Surrogate-model predictions for materials that may not exist.

1. R-3m Bi2Se3(0001) on Pm-3m HfRu(100): ML-r²SCAN+rVV10 (remark: this method failed a lab check) interfacial work of separation 2.7 J/m²
2. WMgLaLiO₆ (space group C2/c, monoclinic): ML-r2SCAN hole effective mass 4 m_e
3. Zn (0001)/CdF₂ (110) interface: ML-r²SCAN+rVV10 with HSE06 band edges Schottky barrier height for electrons 0.5 eV
4. In (space group I4/mmm), dilute Te solute: ML-r2SCAN E_sol relative to the pure solute element 0.0 eV